Machine-learning estimates, not calculations

crystal & space group & system & theory & remark & result \\
\hline
silicon & - & complex of an interstitial Si atom and an interstitial F atom at nearest-neighbour separation & ML-estimated HSE06 & - & neutral complex dissociation energy 2.1 eV \\
corundum (Al2O3) & - & substitutional Re on the Al site and the F_i defect on neighbouring sites & surrogate HSE06 & - & binding energy (positive if they attract) (Re_Al(+2) + F_i(-1) → Re_Al–F_i(+1)) 1.39 eV \\
crystalline InGaZnO4, with Ga and Zn ordered in rows & - & Hf on Zn's site next to Re on Zn's site & surrogate HSE06 & shallow levels aren't counted & ε(+2/+1) referenced to the valence band edge 2.98 eV \\
Sc2O3 & - & mobile interstitial F in charge state -1, bixbyite & ML-predicted r2SCAN & - & long-range migration barrier 1.54 eV \\
hexagonal La2O3 & - & complex of Ga at a La site and a K_La substitution & ML-predicted HSE06 & - & fixed-charge binding energy (q = +1) 0.84 eV \\
wurtzite AlN & - & Al vacancy paired with a N atom at an interstitial site & ML-estimated HSE06 & - & binding energy associated with v_Al(-1) + N_i(+1) → v_Al–N_i(0) 4.18 eV \\
HfSiO4 & I41/amd & 1NN complex of the P_Si substitutional defect with Mn occupying one Hf site & ML-predicted HSE06 & - & neutral complex dissociation energy 4.61 eV \\
SiC & - & N atom at an interstitial site carrying total charge -2, 4H & ML-r2SCAN & - & migration barrier 2.25 eV \\
Hf0.5Zr0.5O2 in hafnia's polar orthorhombic form, with Hf and Zr in alternate (001) planes & - & Sc_Hf-W_Hf pair & ML-estimated HSE06 & shallow levels aren't counted & position of the 0/-1 level above the VBM 3.66 eV \\
monoclinic Ga2O3 & - & Se-on-O substitution and S on the O sublattice on neighbouring sites & ML-estimated HSE06 & - & association energy for S_O(+2) + Se_O(+2) → S_O–Se_O(+4) -0.14 eV \\
ZrO2 & P21/c & B_Zr–V_Zr pair carrying total charge -5, monoclinic & ML-r2SCAN & - & diffusion barrier 2.49 eV \\
zinc-blende CdTe & - & nearest-neighbor pair of I substituting for Te and substitutional Ga on the Cd sublattice & estimated HSE06 & - & binding energy (positive if they attract) (Fermi level at mid-gap) -0.35 eV \\
monoclinic HfO2 & P21/c & Cd on Hf's site next to In on Hf's site & ML-predicted HSE06 & - & binding energy (positive if they attract) (Cd_Hf(0) + In_Hf(0) → Cd_Hf–In_Hf(0)) 0.77 eV \\
anatase TiO2 & - & mobile interstitial P carrying total charge +1 & ML-predicted r2SCAN & - & energy barrier for diffusion (excluding formation) 1.45 eV \\
bixbyite Y2O3 & - & scandium at an yttrium site next to an oxygen vacancy & ML-estimated HSE06 & shallow levels aren't counted & ε(+2/+1) above the valence band maximum 3.3 eV \\
LaAlO3 & - & In_int(+1), rhombohedral & ML-r2SCAN & - & energy barrier for diffusion (excluding formation) 1.09 eV \\
GeO2 & - & Fe_i, q = 0, α-quartz & ML-predicted r2SCAN & - & activation energy for migration 0.39 eV \\
zinc-blende GaAs & - & As-on-Ga substitution in the first coordination shell of the Ga monovacancy & estimated HSE06 & - & charge-conserving binding energy for As_Ga(+2) + v_Ga(-1) → As_Ga–v_Ga(+1) 0.99 eV \\
c-BN & - & I_N-Ta_B pair & surrogate HSE06 & - & neutral complex dissociation energy 2.55 eV \\
zinc-blende SiGe & F-43m & nearest-neighbor pair of a Ge_i interstitial and interstitial Fe, an ordered alloy & ML-HSE06 & - & fixed-charge binding energy (q = +1) 0.67 eV \\
wurtzite GaN & - & nearest-neighbor pair of a Cr atom at an interstitial site and Si in place of one Ga atom & surrogate HSE06 & - & binding energy (Fermi level at the conduction band's bottom) 0.25 eV \\
zinc-blende AlAs & - & Cl_As substitution beside a C atom occupying an As site & estimated HSE06 & - & complex binding energy for total charge -1 0.22 eV \\
YOF & R-3m & B_Y + V_Y complex in the -3 charge state, rhombohedral & ML-estimated HSE06 & - & long-range migration barrier 2.33 eV \\
low quartz (SiO2) & - & Ge_Si-C_i pair & ML-HSE06 & - & reaction energy gain for Ge_Si(0) + C_i(-2) → Ge_Si–C_i(-2) 0.98 eV \\
Cu2O & - & B(i) with charge -1, cuprite & ML-estimated HSE06 & - & migration barrier 1.24 eV \\
wurtzite ZnO & - & first-neighbour pair formed by a single Sn atom replacing Zn and La substituting for Zn & surrogate HSE06 & shallow levels aren't counted & energy of the +2/+1 transition above the valence band top 2.06 eV \\
GaP & F-43m & S in interstitial configuration, q = 0, zinc-blende & ML-estimated r2SCAN & - & migration barrier 1.01 eV \\
BAs & - & Ni on interstitial sites carrying total charge +1, zinc-blende & surrogate r2SCAN & - & rate-limiting migration barrier 1.1 eV \\
antiferrodistortive SrTiO3 & - & La occupying one Sr site with substitutional Zn on the Sr site as its nearest neighbour & ML-predicted HSE06 & - & E_B (neutral) -0.04 eV \\
diamond & - & +3 state of the Cr interstitial & ML-r2SCAN & - & migration barrier 2.28 eV \\
GaSb-I & - & C at an interstitial site and a single As atom replacing Ga on neighbouring sites & ML-HSE06 & - & charge-conserving binding energy for As_Ga(+2) + C_i(0) → As_Ga–C_i(+2) 0.49 eV \\
romarchite (SnO) & - & extra Cl atom between lattice sites in the first coordination shell of the N-on-O substitution & ML-HSE06 & - & complex binding energy with E_F at the conduction band's bottom 0.4 eV \\